These calculated values have been blurred a little, so none is exact

InGaZnO<sub>4</sub> [P2/m], complex formed by a Ga-on-Zn antisite defect and Hf at the In position, ordered alloy
functional: approximate DFT-HSE06
binding energy for Fermi level in the middle of the gap (> 0 is attractive): -0.37 eV

m-HfO<sub>2</sub>, complex formed by Al at the Hf position and the Li interstitial
functional: approximate DFT-HSE06
binding energy for (Al<sub>Hf</sub>–Li<sub>i</sub>)<sup>•</sup> from Al<sub>Hf</sub><sup>×</sup> + Li<sub>i</sub><sup>•</sup> (> 0 is attractive): 1.28 eV

4H-SiC, complex formed by Ti at the Si position and a vacant C site
functional: approximate DFT-HSE06
binding energy for (Ti<sub>Si</sub>–Va<sub>C</sub>)<sup>×</sup> from Ti<sub>Si</sub><sup>×</sup> + Va<sub>C</sub><sup>×</sup> (> 0 is attractive): 1.76 eV

c-In<sub>2</sub>O<sub>3</sub>, complex formed by F at the O position and Mg at the In position
functional: approximate DFT-HSE06
binding energy for Fermi level at the conduction band minimum (> 0 is attractive): 0.43 eV

β-Ga<sub>2</sub>O<sub>3</sub>, complex formed by a native O interstitial and a native O interstitial
functional: approximate DFT-HSE06
binding energy for (O<sub>i</sub>–O<sub>i</sub>)<sup>×</sup> from O<sub>i</sub><sup>×</sup> + O<sub>i</sub><sup>×</sup> (> 0 is attractive): -0.17 eV

α-Al<sub>2</sub>O<sub>3</sub> [R-3c], complex formed by Cl at the O position and Ge at the Al position
functional: approximate DFT-HSE06
binding energy for (Cl<sub>O</sub>–Ge<sub>Al</sub>)<sup>×</sup> from Cl<sub>O</sub><sup>•</sup> + Ge<sub>Al</sub>′ (> 0 is attractive): 1.63 eV

Si, complex formed by As at a substitutional site and In at a substitutional site
functional: approximate DFT-HSE06
binding energy for (As<sub>Si</sub>–In<sub>Si</sub>)<sup>×</sup> from As<sub>Si</sub><sup>•</sup> + In<sub>Si</sub>′ (> 0 is attractive): 0.41 eV